Throughout this document, values are a machine-learned model's estimates of what the named functional would produce, not calculations or measurements. Some random noise has been added.

Density functional theory with ML-predicted HSE06 puts the neutral complex binding energy for the H-on-Ge substitution and an interstitial Nb atom side by side in germanium at 2.5 eV.
The table lists the ML-predicted HSE06 pair binding energy (neutral charge states, negative if unbound) for SiGe, ordered as zinc blende (the real alloy is random) containing one Ru atom in place of a host Si atom and Y substituting for Ge as nearest neighbours as 2.1 eV.
Within ML-predicted HSE06, the binding energy (separated minus paired, all defects neutral) for the Au_i defect directly beside the B interstitial in zircon, ZrSiO4 comes to 2.8 eV.
We report the ML-predicted HSE06 pair stabilization energy (energy saved by combining two neutral defects into a neutral complex) for Ta at a site normally held by Ge in the first coordination shell of the Li_i defect in SiGe (F-43m) as about 0.6 eV.
With ML-predicted r2SCAN, the minimum segregation energy (interface minus semiconductor interior, at the most favourable site) for TaGe2 (CrSi2 type) on Ge(111) with the S_Ge substitutional defect at the interface (remark: an idealized interface) is -2.84 eV.
System: an empty La lattice site and an extra vanadium atom between lattice sites side by side in hexagonal La2O3; functional: ML-predicted HSE06; complex binding energy (sum of the two neutral formation energies minus that of the neutral pair): 7.50 eV.
The short answer is that the ML-predicted r2SCAN relaxed interfacial work of separation for Ni(111) bonded to rhombohedral trifluoride-type AlF3(11-20) with a sheet density of 2.9e14 O atoms per cm² in between (remark: not checked against measurements) is 0.5 J/m².
We report the ML-predicted HSE06 complex binding energy (sum of the two neutral formation energies minus that of the neutral pair) for a pair of adjacent defects in SiGe, ordered as zinc blende (the real alloy is random) comprising the Sr_Ge substitutional defect and one Al atom in place of a host Si atom as about 1.0 eV.
The ML-predicted HSE06 functional places the defect-pair binding energy for the Sr_Sn substitutional defect adjacent to the Sc_i defect in SnO (P4/nmm) (remark: all defects neutral) at 0.8 eV.
